Rough figures, taken from calculations and perturbed at random

Crystal	Space group	Case	Theory	Remark	Result
HfZrO4	Pc	F on O's site next to interstitial O, an ordered alloy	approximate HSE06	the host may rearrange around F_O–O_i(-3)	association energy (F_{O}′ + Oᵢ′′ ⇌ (F_{O}-Oᵢ)′′′, > 0 is attractive) 1.15 eV
alpha-quartz silica	-	interstitial Na atom complexed with N on the O site (Naᵢ–N_{O})	approximate HSE06	-	association energy (N_{O}× + Naᵢ• ⇌ (N_{O}-Naᵢ)•, > 0 is attractive) -0.05 eV
monoclinic hafnium oxide	P2₁/c, monoclinic	Zr on the Hf site complexed with La on the Hf site (ZrHf–LaHf)	approximate HSE06	the host may rearrange around La_Hf(+1)	association energy (La_{Hf}• + Zr_{Hf}× ⇌ (La_{Hf}-Zr_{Hf})•, > 0 is attractive) -0.4 eV